Zr30In3Ga2As5 (space group Pm-3), (100) surface by ML-r²SCAN -> surface energy σ 1.69 J/m^2
rhombohedral La$_3$Se$_8$(10-11) slab (space group R-3) by ML-r²SCAN+rVV10 -> surface energy σ 0.52 J/m^2
Zn2Si2As3Sb (space group C2), (001) surface by ML-r²SCAN -> surface energy σ 0.70 J/m^2
tetragonal IrTcV$_6$(114) slab (space group I4/mmm) by ML-r²SCAN -> surface energy σ 3.25 J/m^2